Zn3TeSe2 (Cc), N on Te's site, in the growth that favours it most by ML-r2SCAN+rVV10 with HSE06 band edges (remark: further charges may be stable) → defect formation energy at the valence band maximum (q = -1) 2.83 eV
ordered CuAlTe1.5Se0.5 (C2, #5), phosphorus-for-selenium substitution, optimal growth conditions for forming the defect by ML-r2SCAN+rVV10 with HSE06 band edges (remark: further charges may be stable) → defect formation energy at the valence band maximum (q = -1) 1.43 eV
Al4SiO8 (C2/m), Cl on O's site, in the growth that favours it most by ML-r2SCAN with HSE06 band edges (remark: further charges may be stable) → defect formation energy at the valence band maximum (q = -1) 9.37 eV
AgYSe2 (P2_12_12_1, #19), hydrogen interstitial defect, optimal growth conditions for forming the defect by ML-r2SCAN with HSE06 band edges (remark: further charges may be stable) → defect formation energy at the valence band maximum (q = -1) 3.00 eV